Estimates for ideal, clean interfaces

At the estimated r2SCAN+rVV10 level, a film of I4/mmm TiAl3(101) on P63/mmc Tm(0001) shows a work of separation of 2.93 J/m².
At the estimated r2SCAN+rVV10 level, a film of P63/m Si3N4(10-10) on Pnma CaSnO3(001) shows a work of separation of 2.12 J/m².
At the estimated r2SCAN+rVV10 level, a film of P3221 SiO2(10-11) on P-31m Li2ZrF6(10-10) shows a work of separation of 2.05 J/m².
At the estimated r2SCAN+rVV10 level, a film of I4/mmm In(110) on P4/mbm V3B2(100) shows a work of separation of 2.81 J/m².
According to estimated r2SCAN+rVV10, a film of Fm-3m PtIn2(111) on I4/mmm NbPd3(001) has a work of separation of 2.78 J/m².
At the estimated r2SCAN+rVV10 level, a film of Pm-3m MgAg(100) on P-3m1 ZrSe2(0001) (remark: this method failed a lab check: work of separation) shows a work of separation of 1.18 J/m².
According to estimated r2SCAN+rVV10, a film of Ni(111) on ScB2(10−11) (remark: this method has passed no lab check, and failed one on pairs that react) has a work of separation of 4.14 J/m².
According to estimated r2SCAN+rVV10, Im-3m W(100) on P6/mmm YB2(10-11) has a work of separation of 4.08 J/m².
At the estimated r2SCAN+rVV10 level, R-3c NdAlO3(10-14) on C2/m BaBiO3(111) shows a work of separation of 2.04 J/m².
According to estimated r2SCAN+rVV10, a film of Fm-3m Pd(110) on P63/mmc Co(0001) has a work of separation of 3.45 J/m².
At the estimated r2SCAN+rVV10 level, a film of P21/m ZrTe3(001) on P42/nmc Nb4O5(100) shows a work of separation of 1.71 J/m².
According to estimated r2SCAN+rVV10, P63/mmc Hf(0001) on C2/m Pt3Si(10-1) has a work of separation of 5.09 J/m².